Estimates for ideal, clean interfaces

| Formula | Theory | Work of separation [J/m²] |
|---|---|---|
| I4/mcm Hf2Ge(211) with a P63/mmc Cd(10-10) overlayer | surrogate r2SCAN+rVV10 | 2.16 |